Approximate values from a learned model for possibly hypothetical materials.

## CsHfPSe<sub>5</sub> (space group P6<sub>1</sub>22)
ML-r2SCAN+rVV10 results
vibrational free energy (600 K): -202 meV/atom

## La2Y3In4Ga2PtAu2 (space group F-43m)
ML-r²SCAN results
vibrational free energy (600 K): -225 meV/atom

## Sr2Zn2Ag4P13N (space group R3m)
ML-r2SCAN+rVV10 results
vibrational free energy (600 K): -126 meV/atom

## MgSe<sub>2</sub>O<sub>7</sub> (space group P-1)
ML-r²SCAN results
vibrational free energy (600 K): -39 meV/atom

## In<sub>3</sub>O<sub>2</sub>F<sub>5</sub> (space group Immm)
ML-r2SCAN+U results
vibrational free energy (600 K): -80 meV/atom

## SrTlTeO<sub>6</sub> (space group P312)
ML-r²SCAN results
vibrational free energy (600 K): -76 meV/atom

## Mg<sub>4</sub>Pd<sub>3</sub>Pt<sub>3</sub> (space group I4<sub>1</sub>/a)
ML-r2SCAN+rVV10 results
vibrational free energy (600 K): -161 meV/atom

## Ba<sub>2</sub>SrO<sub>3</sub> (space group P6<sub>3</sub>/mcm)
ML-r²SCAN results
vibrational free energy (600 K): -149 meV/atom

## MgMnRhPt (space group P-1)
ML-r²SCAN results
vibrational free energy (600 K): -147 meV/atom

## Mn<sub>6</sub>In<sub>3</sub>Te<sub>4</sub>As<sub>3</sub>Se<sub>8</sub> (space group I-42m)
ML-r2SCAN+rVV10 results
vibrational free energy (600 K): -195 meV/atom

## K2LiNbS4 (space group Fmmm)
ML-r2SCAN+rVV10 results
vibrational free energy (600 K): -155 meV/atom

## NiPtF<sub>6</sub> (space group P-31c)
ML-r2SCAN+U results
vibrational free energy (600 K): -68 meV/atom